Calculated results with some random noise added

- diamond-cubic C in Fd-3m, interstitial Mn diffusion, charge state +1: approximate r2SCAN migration barrier (in all three dimensions) 1.33 eV
- rhombohedral YOF in R-3m, interstitial Cr diffusion, charge state +3, unpaired electrons: 3: approximate r2SCAN (remark: r2SCAN's barrier changed by +0.56 eV from the smaller supercell to the larger, so it may not be converged in the cell's size; In r2SCAN the search met a form with two or more host atoms on other elements' sites, 2.6 eV under the path's top) migration barrier (within the (0 0 1) plane) 3.42 eV